Surrogate-model predictions

With ML-HSE06, we obtain for interstitial Pd diffusion in AlN (P63mc) (wurtzite, charge +1) a migration barrier of 1.01 eV. With surrogate HSE06, we obtain for interstitial Ta diffusion in GaAs (F-43m) (zinc-blende, charge +2) an activation energy for migration of 1.93 eV. With ML-predicted r2SCAN, we obtain for Si migration by the vacancy mechanism in ZrO2 (P42/nmc) (tetragonal, on Zr's site, paired with a vacancy of Zr, charge -4) a rate-limiting migration barrier of 3.36 eV. Calculations on migration of interstitial yttrium in GaN (P63mc) (wurtzite, charge +1) with ML-predicted r2SCAN yield a migration barrier of 1.58 eV. With ML-predicted r2SCAN, we obtain for Lu in interstitial configuration, q = +1 in HfO2 (polar orthorhombic) a rate-limiting migration barrier of 2.26 eV. Calculations on interstitial vanadium diffusion in ordered crystalline IGZO (P2/m, No. 10) (+5 charge state) with ML-predicted r2SCAN meta-GGA yield a migration barrier of 1.57 eV. Calculations on Mn_Si with a neighbouring V_Si [-1] in SiC (P63mc) (4H) with surrogate r2SCAN yield a long-range migration barrier of 4.08 eV. Calculations on interstitially diffusing N [+1] in CdTe (F-43m) (zinc-blende) with estimated HSE06 yield a long-range migration barrier of 1.01 eV.